Approximate values from a learned model (not first-principles results).

Within ML-r2SCAN, Ti3Pt5/InAlAs2(110) is found to have an interface energy of 0.82 J/m².

V3Pd/GaAs(001) was studied in ML-r2SCAN, where its interface energy equals 0.61 J/m².

YB2 on N-terminated diamond(001) was studied in ML-r2SCAN, where its interface energy equals 1.93 J/m².

Within ML-r2SCAN, RhGe/GaN(0001) is found to have an interface energy of 1.69 J/m².

Within ML-r2SCAN, ScSn2 on InGaAs2(110) is found to have an interface energy of 0.06 J/m².

Within ML-r2SCAN, Y5Ge3/c-BN(001) is found to have an interface energy of 2.81 J/m².

Within ML-r2SCAN, TiN on Ge(110) is found to have an interface energy of 1.91 J/m².

Within ML-r2SCAN, K/InGaAs2(110) is found to have an interface energy of -0.42 J/m².

Within ML-r2SCAN, NbRh3/ZnTe(110) is found to have an interface energy of 1.05 J/m².

La3In/AlGaSb2(001) was studied in ML-r2SCAN, where its interface energy equals -1.86 J/m².

CaAl2 on AlGaAs2(001) was studied in ML-r2SCAN, where its interface energy equals -0.16 J/m².

VZn3/BP(110) was studied in ML-r2SCAN, where its interface energy equals 1.66 J/m².

Within ML-r2SCAN, Nb3Ir/ZnO(0001) is found to have an interface energy of -1.14 J/m².

Within ML-r2SCAN, Hf2Au/6H-SiC(000-1) is found to have an interface energy of 1.38 J/m².

Within ML-r2SCAN, ErAs/BeTe(110) is found to have an interface energy of 0.11 J/m².

TiRu/Si(111), with S segregation was studied in ML-r2SCAN, where its interface energy equals 0.55 J/m².

ZrW2 on AlP(110) was studied in ML-r2SCAN, where its interface energy equals 0.57 J/m².

Within ML-r2SCAN, Zr2Rh/diamond(111) is found to have an interface energy of 2.43 J/m².

Ta2B on 4H-SiC(000-1) was studied in ML-r2SCAN, where its interface energy equals 2.54 J/m².

Within ML-r2SCAN, VB2 on ZnTe(001) is found to have an interface energy of 1.86 J/m².

HfSi2/Cd2SeTe(110) was studied in ML-r2SCAN, where its interface energy equals 0.39 J/m².

Yb/α-Ga2O3(0001) was studied in ML-r2SCAN, where its interface energy equals -6.57 J/m².

Er/AlGaN2(0001) was studied in ML-r2SCAN, where its interface energy equals -2.28 J/m².

Au2Pb on AlP(001) was studied in ML-r2SCAN, where its interface energy equals 0.60 J/m².

Within ML-r2SCAN, Zr2Ni/CdS(0001) is found to have an interface energy of -1.36 J/m².

Within ML-r2SCAN, TiH2/AlGaN2(0001) is found to have an interface energy of -0.62 J/m².

Within ML-r2SCAN, NbSn2 on β-Ga2O3(100) is found to have an interface energy of 0.91 J/m².

Within ML-r2SCAN, TaPd2/ZnSe(110) is found to have an interface energy of 1.05 J/m².

Mo2N/Ga2AsP(110) was studied in ML-r2SCAN, where its interface energy equals 1.27 J/m².

Within ML-r2SCAN, IrSn2/Si(001) is found to have an interface energy of 0.66 J/m².

Within ML-r2SCAN, Er on c-BN(110) is found to have an interface energy of 0.82 J/m².

Within ML-r2SCAN, Tl on Ge(111) is found to have an interface energy of 0.56 J/m².